Predictions of a model fitted to DFT for possibly hypothetical materials

Within ML-HSE06 + spin-orbit coupling, the junction between InP and ZnSe1−xTex (x = 0.5625) on InP(001) (remark: this method failed a lab check) is found to have a conduction band step from InP to ZnSe0.4375Te0.5625 of 0.67 eV. A neutral Ho vacancy in Sr3HoAlO6 (R-3c) (Ho-rich) was studied in ML-r²SCAN+U, where its defect formation enthalpy ΔH_f equals 12.80 eV. The (101) facet of Ti2Rh3Ga (C2/m) was studied in ML-r2SCAN, where its E_vac − E_F equals 4.37 eV. Within an ML model of a dielectric-dependent hybrid + spin-orbit coupling, the junction between SrxPb1−xSnO3 (x = 0.5) and SrSnO3 on AgTa0.25Nb0.75O3(001) (remark: this method failed a lab check) is found to have a conduction band step from Sr0.5Pb0.5SnO3 to SrSnO3 of -0.10 eV. A Te substitutional on Sb in Ba3SbN (P6_3/mmc) was studied in ML-HSE06 (remark: further charges may be stable), where its (0/+) charge transition level above the VBM equals 1.41 eV. Within ML-HSE06 + spin-orbit coupling, Ge/Hg0.1875Zn0.8125S0.6875Se0.125Te0.1875 on Si0.75Ge0.25(001) (remark: this method failed a lab check) is found to have a valence band step from Hg0.1875Zn0.8125S0.6875Se0.125Te0.1875 to Ge of 1.25 eV. a film of Zr2Ag on AlGaN2(000-1) was studied in ML-r²SCAN with HSE06 band edges (remark: this method failed a lab check), where its Schottky barrier to the conduction band equals 1.14 eV. Within ML-r²SCAN+rVV10, AgMg(110) in contact with SiO2(110) (rutile structure) (remark: this method failed a lab check) is found to have an interface separation energy of 1.26 J/m².